crystal; symmetry; method; result
CuRa2S3; Immm, No. 71; ML-r2SCAN; mean linear CTE at room temperature 15.5 ppm/K
AuPt2Sr3; Cmmm, No. 65; ML-r2SCAN, quasi-harmonic to first order; mean linear thermal expansion coefficient at room temperature from r2SCAN 16.6 ppm/K
Ni13Co3; Amm2, No. 38; ML-r2SCAN, quasi-harmonic to first order; mean linear thermal expansion coefficient at room temperature from r2SCAN 11.2 ppm/K
dysprosium monoselenide; P63/mmc, No. 194; ML-r2SCAN, quasi-harmonic to first order; mean linear thermal expansion coefficient at room temperature from r2SCAN 11.7 ppm/K
NdLaO2F2; P212121, No. 19; ML-r2SCAN+rVV10; mean linear CTE at room temperature 10.6 ppm/K
Be15Pd8Ta6; Fm-3m, No. 225; ML-r2SCAN, quasi-harmonic to first order; mean linear thermal expansion coefficient at room temperature from r2SCAN 8.1 ppm/K
tricalcium uranate; R-3, No. 148; ML-r2SCAN, quasi-harmonic to first order; mean linear thermal expansion coefficient at room temperature from r2SCAN 8.7 ppm/K
Rh2YAs2; I4/mmm, No. 139; ML-r2SCAN; mean linear CTE at room temperature 12.7 ppm/K